# Approximate values from a learned model for possibly hypothetical materials (not simulated directly)

Q: What does ML-r2SCAN give for Y2Pt3CuGe4 [P-4m2, #115]?
A: The Im ε_inter at ħω = 5 eV is 8.03.

Q: What does ML-r2SCAN give for HfPd5Si6 [P2/m, #10]?
A: The Im ε_inter at ħω = 5 eV is 9.5.

Task: estimate the ML-r2SCAN result for Al2ZnCuAg2Pd2 [C2/m, #12].
Answer: Im ε_inter at ħω = 5 eV 5.32

Q: What does ML-r2SCAN give for V2CoRh6 [Fmmm, #69]?
A: The Im ε_inter at ħω = 5 eV is 6.40.

Task: estimate the ML-r2SCAN result for Sr2Pd3PtGa4 [P-4m2, #115].
Answer: Im ε_inter at ħω = 5 eV 4.95

Task: estimate the ML-r2SCAN result for CaTiAl2 [P4/mmm, #123].
Answer: Im ε_inter at ħω = 5 eV 6.84

Q: What does ML-r2SCAN give for Sr2Ag3NiSn4 [P-4m2]?
A: The Im ε_inter at ħω = 5 eV is 5.52.

Task: estimate the ML-r2SCAN result for Nb2Hf5P [Pbam, #55].
Answer: Im ε_inter at ħω = 5 eV 10.1

Task: estimate the ML-r2SCAN result for Tb2V3C6 [Cmmm, #65].
Answer: Im ε_inter at ħω = 5 eV 8.7

Task: estimate the ML-r2SCAN result for PdSe6B3 [P1, #1].
Answer: Im ε_inter at ħω = 5 eV 7.14

Q: What does ML-r2SCAN give for Ba4In2Ga4Cu7 [Cm]?
A: The Im ε_inter at ħω = 5 eV is 5.03.

Q: What does ML-r2SCAN give for Hf4TlC2Bi3 [P-3m1]?
A: The Im ε_inter at ħω = 5 eV is 9.5.

Q: What does ML-r2SCAN give for Co3Sb2 [P-4m2, #115]?
A: The Im ε_inter at ħω = 5 eV is 10.0.

Q: What does ML-r2SCAN give for CrNiRh6 [P4/mmm, #123]?
A: The Im ε_inter at ħω = 5 eV is 5.02.

Task: estimate the ML-r2SCAN result for Ga2CuAgSn2Pd6 [P4/mmm, #123].
Answer: Im ε_inter at ħω = 5 eV 6.74

Task: estimate the ML-r2SCAN result for Zr3Ag [Pmmn].
Answer: Im ε_inter at ħω = 5 eV 6.52